Approximate values: calculated results with some random noise added.

In approximate HSE06, the migration energy barrier along the [0 0 1] direction associated with O migration by the interstitial mechanism in Si3N4 (P63/m, β-phase, charge 0) is about 1.32 eV.
Approximate r2SCAN Em in the (0 0 1) plane for Zn migration by the interstitial mechanism in WS2 (P63/mmc, bulk 2H, charge +2): 0.8 eV.
Our approximate r2SCAN estimate of the Em in the (0 0 1) plane for diffusion of interstitial hafnium in wurtzite AlN (P63mc, No. 186, q=+4) (remark: In r2SCAN a form with the displaced host atom further from the guest, or the host further rearranged, lies up to 0.6 eV below the lowest compact form) is about 2.51 eV.
Modelling diffusion of interstitial chlorine in θ-Al2O3 (C2/m, No. 12, q=-1) with approximate r2SCAN, one finds that the migration energy barrier along the [0 1 0] direction is about 0.30 eV.
